Calculated results with some random noise added

crystal & space group & case & method & remark & result \\
\hline
Ge-I & - & B-Sn pair (BGe–SnGe) & approximate HSE06 & - & pairing energy for B$_{Ge}$′ + Sn$_{Ge}^{×}$ ⇌ (B$_{Ge}$–Sn$_{Ge}$)′ (positive means attraction) 0.49 eV \\
rocksalt MgO & - & interstitial Au (Au$_{i}$) diffusion, q = +1 & approximate HSE06 & - & migration energy (E$_m$) for three-dimensional transport 0.65 eV \\
α-quartz GeO2 & P3121 & Hf on Ge's site next to Si on Ge's site & approximate HSE06 & - & pairing energy for Hf$_{Ge}^{×}$ + Si$_{Ge}^{×}$ ⇌ (Hf$_{Ge}$–Si$_{Ge}$)$^{×}$ (positive means attraction) 0.15 eV \\
tetragonal TiSrO$_3$ & - & interstitial As (As$_{i}$) diffusion, q = +3 & approximate r2SCAN & At the highest saddle the closed shell isn't the lowest electronic state & migration energy (E$_m$) for three-dimensional transport 1.94 eV \\